Estimates for ideal, clean interfaces

{"formula": "SrGa4(101) deposited on Bi2Te3(0001)", "xc": "ML-r2SCAN+rVV10", "remark": "this method failed a lab check: work of separation", "work of separation W_sep [J m-2]": 0.77}
{"formula": "P4/nmm ZrSiSe(001) on Fm-3m ScB12(100)", "xc": "ML-r2SCAN+rVV10", "work of separation W_sep [J m-2]": 0.88}
{"formula": "YGe(001) deposited on hexagonal MoS2(0001)", "xc": "ML-r2SCAN+rVV10", "remark": "this method failed a lab check: work of separation", "work of separation W_sep [J m-2]": 0.83}
{"formula": "P63/mmc TiSe(10-10) on Pmn21 Ag3AsS4(110)", "xc": "ML-r2SCAN+rVV10", "remark": "this method failed a lab check: work of separation", "work of separation W_sep [J m-2]": 1.5}
{"formula": "Im-3m Ta(110) on Fm-3m K2O(111)", "xc": "ML-r2SCAN+rVV10", "remark": "this method failed a lab check: work of separation", "work of separation W_sep [J m-2]": 0.47}
{"formula": "RuSb2(010) deposited on CaMg2Sb2(0001)", "xc": "ML-r2SCAN+rVV10", "work of separation W_sep [J m-2]": 0.63}
{"formula": "YPt3(111) deposited on Hf3Ge2(110)", "xc": "ML-r2SCAN+rVV10", "work of separation W_sep [J m-2]": 4.22}
{"formula": "Bi2Ir2O7(110) deposited on Mn5Ge3(10-10)", "xc": "ML-r2SCAN+rVV10", "work of separation W_sep [J m-2]": 2.87}
{"formula": "Pm-3m Ti3AlN(110) on Pnnm FeAs2(101)", "xc": "ML-r2SCAN+rVV10", "remark": "this method failed a lab check: work of separation", "work of separation W_sep [J m-2]": 3.81}
{"formula": "CuAl(001) deposited on PrSF(001)", "xc": "ML-r2SCAN+rVV10", "remark": "this method failed a lab check: work of separation", "work of separation W_sep [J m-2]": 1.29}
{"formula": "HfSi2(010) deposited on InF3(10-14)", "xc": "ML-r2SCAN+rVV10", "remark": "this method failed a lab check: work of separation", "work of separation W_sep [J m-2]": 2.69}
{"formula": "R-3m Y2C(10-14) on P3221 SiO2(10-10)", "xc": "ML-r2SCAN+rVV10", "remark": "this method failed a lab check: work of separation", "work of separation W_sep [J m-2]": 2.99}
{"formula": "Hf3Te2(001) deposited on Hf3Ge(100)", "xc": "ML-r2SCAN+rVV10", "work of separation W_sep [J m-2]": 1.59}
{"formula": "PdCu3(110) deposited on Ge2ON2(110)", "xc": "ML-r2SCAN+rVV10", "remark": "this method failed a lab check: work of separation", "work of separation W_sep [J m-2]": 2.01}
{"formula": "Hf5Te4(110) deposited on ScS(100)", "xc": "ML-r2SCAN+rVV10", "work of separation W_sep [J m-2]": 0.95}
{"formula": "Ir(111) deposited on BaAgSb(10-10)", "xc": "ML-r2SCAN+rVV10", "remark": "this method failed a lab check: work of separation", "work of separation W_sep [J m-2]": 1.75}
{"formula": "V3Ge(111) deposited on Li2O(111)", "xc": "ML-r2SCAN+rVV10", "remark": "this method failed a lab check: work of separation", "work of separation W_sep [J m-2]": 1.7}
{"formula": "Zr2Ni(211) deposited on InSe(0001) (P63/mmc)", "xc": "ML-r2SCAN+rVV10", "remark": "this method failed a lab check: work of separation", "work of separation W_sep [J m-2]": 2.44}
{"formula": "Cmce LaOS(110) on P-3m1 La2O2Se(0001)", "xc": "ML-r2SCAN+rVV10", "work of separation W_sep [J m-2]": 0.88}
{"formula": "NbB2(10-11) deposited on WC(10-10)", "xc": "ML-r2SCAN+rVV10", "work of separation W_sep [J m-2]": 3.63}
{"formula": "HfGe2(001) deposited on Ti2O(10-10)", "xc": "ML-r2SCAN+rVV10", "work of separation W_sep [J m-2]": 3.78}
{"formula": "Fe4N(111) deposited on NbAs(101)", "xc": "ML-r2SCAN+rVV10", "work of separation W_sep [J m-2]": 3.78}
{"formula": "Pa-3 PdSb2(110) on Pm-3m MgPd(110)", "xc": "ML-r2SCAN+rVV10", "work of separation W_sep [J m-2]": 2.02}
{"formula": "V5Si3(100) deposited on NbIr(100)", "xc": "ML-r2SCAN+rVV10", "work of separation W_sep [J m-2]": 5.38}
{"formula": "hexagonal CdSe(10-10) deposited on Sb2TeSe2(0001)", "xc": "ML-r2SCAN+rVV10", "work of separation W_sep [J m-2]": 0.33}
{"formula": "LiOH(001) deposited on BaWO4(001)", "xc": "ML-r2SCAN+rVV10", "work of separation W_sep [J m-2]": 0.34}
{"formula": "Cmcm TaB(010) on R-3 MgPSe3(0001)", "xc": "ML-r2SCAN+rVV10", "remark": "this method failed a lab check: work of separation", "work of separation W_sep [J m-2]": 3.03}
{"formula": "I4/mmm Pr2O2Te(101) on Pnma GeSe(100)", "xc": "ML-r2SCAN+rVV10", "work of separation W_sep [J m-2]": 0.5}
{"formula": "ScGe(001) deposited on TiO2(101) (I41/amd)", "xc": "ML-r2SCAN+rVV10", "remark": "this method failed a lab check: work of separation", "work of separation W_sep [J m-2]": 1.47}
{"formula": "ZnGa2O4(100) deposited on Cu2CdGeTe4(001)", "xc": "ML-r2SCAN+rVV10", "work of separation W_sep [J m-2]": 0.97}
{"formula": "Rh2P(100) deposited on Sc5Si3(10-10)", "xc": "ML-r2SCAN+rVV10", "work of separation W_sep [J m-2]": 4.76}
{"formula": "PtSn(10-10) deposited on CrSb(0001)", "xc": "ML-r2SCAN+rVV10", "work of separation W_sep [J m-2]": 1.73}